A fitted model's guesses for possibly hypothetical materials:

When a hexagonal MgB2 (10-11)/hexagonal MoS2 (0001) Schottky contact is calculated with ML-r²SCAN+rVV10 with HSE06 band edges (remark: this method failed a lab check), the electron barrier is 0.42 eV.